Estimated by a model fitted to DFT

At the ML-estimated r²SCAN+rVV10 level, HfRu(100)/TiO2(101) (P42/mnm) (remark: this method failed a lab check: work of separation) shows a work of separation per unit area of 3.45 J m-2.
According to ML-estimated r²SCAN+rVV10, Fd-3m ZrW2(110) on P-421c Pd4S(100) has a work of separation per unit area of 4.92 J m-2.
At the ML-estimated r²SCAN+rVV10 level, KCl(100)/Ba3Nb2O8(0001) shows a work of separation per unit area of 0.38 J m-2.
At the ML-estimated r²SCAN+rVV10 level, PrPt2(100)/Li(100) shows a work of separation per unit area of 2.28 J m-2.
At the ML-estimated r²SCAN+rVV10 level, R-3c GaF3(01-12) on P42/mnm MnO2(100) shows a work of separation per unit area of 1.15 J m-2.
According to ML-estimated r²SCAN+rVV10, RuO2(110)/hexagonal MoTe2(0001) (remark: this method failed a lab check: work of separation) has a work of separation per unit area of 0.52 J m-2.
According to ML-estimated r²SCAN+rVV10, RuAl(100)/LaCuOSe(100) (remark: this method failed a lab check: work of separation) has a work of separation per unit area of 2.4 J m-2.
At the ML-estimated r²SCAN+rVV10 level, Ag3Sn(021)/MgF2(100) (remark: this method failed a lab check: work of separation) shows a work of separation per unit area of 0.36 J m-2.
At the ML-estimated r²SCAN+rVV10 level, I-42m Zr3GeO8(001) on P2/c InTaO4(010) shows a work of separation per unit area of 2.39 J m-2.
At the ML-estimated r²SCAN+rVV10 level, Fd-3m Ti2C(110) on F-43m BAs(110) (remark: this method failed a lab check: work of separation) shows a work of separation per unit area of 3.16 J m-2.
According to ML-estimated r²SCAN+rVV10, Hf2S(10-12)/Ir2Si(001) has a work of separation per unit area of 5 J m-2.
At the ML-estimated r²SCAN+rVV10 level, Cu(110)/InNbO4(010) (remark: this method failed a lab check: work of separation) shows a work of separation per unit area of 1.39 J m-2.
At the ML-estimated r²SCAN+rVV10 level, Ce(001) on top of BeO(10−10) (wurtzite type) (remark: this method failed a lab check: a work of adhesion's change between two substrates) shows an interface separation energy of 0.89 J m-2.
At the ML-estimated r²SCAN+rVV10 level, Tc(10-11)/FeNi3(110) shows a work of separation per unit area of 5.32 J m-2.
At the ML-estimated r²SCAN+rVV10 level, PrCd(110)/Pt3Si(10-1) shows a work of separation per unit area of 3.41 J m-2.
According to ML-estimated r²SCAN+rVV10, Ag(110)/Ru5Si3(010) has a work of separation per unit area of 2.88 J m-2.